Surrogate-model predictions for known or invented materials.

NaZn5Hf12O30 (Amm2), (100) surface
functional: ML-r2SCAN
γ$_{surf}$: 1.12 J/m²